Every entry in this file is a machine-learned estimate of what the listed functional would return, not a calculated or measured result. Some random noise has been added.

Density functional theory with ML-estimated HSE06 puts the binding energy E_b for neutral pair from neutral constituents (positive if bound) for Cr on Si's site next to interstitial Hf in Si2N2O (Cmc21) at 5.96 eV.
The binding energy E<sub>b</sub> for neutral pair from neutral constituents (energy released on pairing) that ML-estimated HSE06 assigns to a cadmium atom occupying a titanium lattice site adjacent to an indium atom occupying a strontium lattice site in antiferrodistortive O<sub>3</sub>SrTi is 3.50 eV.
Note that the ML-estimated HSE06 E_bind (neutral pair from neutral constituents, isolated defects minus complex) for C_i–S_N in wurtzite aluminum nitride is about 2.01 eV.
What does ML-estimated HSE06 give for the complex binding energy (neutral defects, energy released on pairing) of Ba on In's site next to interstitial Pd in CuAu-I ordered InGaAs2 (P-4m2, an ordered alloy)? about 0.9 eV.
In the ML-estimated HSE06 description of interstitial C next to interstitial Sc in wurtzite GaN (P63mc), the binding energy E_b for neutral pair from neutral constituents (positive if bound) is 2.06 eV.
[ML-estimated HSE06] The association energy (neutral defects, energy cost of separating the pair) for the Cl_O-Na_Ti associate in anatase (titanium dioxide) is 4.1 eV.
As for the C–Cu complex (C_i–Cu_i) in rhombohedral lanthanum aluminate (#167), the binding energy Eb for neutral pair from neutral constituents (positive means attraction) with ML-estimated HSE06 comes out at 3.00 eV.
System: a F–Hf defect pair (F_O–Hf_Y) in cubic yttrium sesquioxide; functional: ML-estimated HSE06; pair binding energy (positive means attraction) for neutral defects: 0.4 eV.
The ML-estimated HSE06 value of the binding energy (positive if they attract) (between neutral defects) for a defect pair of a substitutional vanadium impurity at the Mg site and a Nb interstitial defect in MgO (Fm3̄m) is 5.04 eV.
In the case of germanium substituting for Te and the chlorine adatom in adjacent positions in the ML MoTe2 lattice (remark: all defects neutral), the defect-defect binding energy from ML-estimated HSE06 is about 2.5 eV.
With ML-estimated HSE06, the binding energy (neutral defects, energy cost of separating the pair) for a vacancy–Cr defect pair (V_Be–Cr_i) in wurtzite beryllium oxide is 12.23 eV.
Applied to Li on Zn's site next to W on Zn's site in ZnTe (F-43m), ML-estimated HSE06 gives the pair binding energy (neutral defects, energy cost of separating the pair) as about 2.29 eV.
